Neural-network predictions for possibly hypothetical materials (not simulated directly):

[ML-r2SCAN] SnTaScC (P63mc, no. 186): R(550 nm) = 47.6 %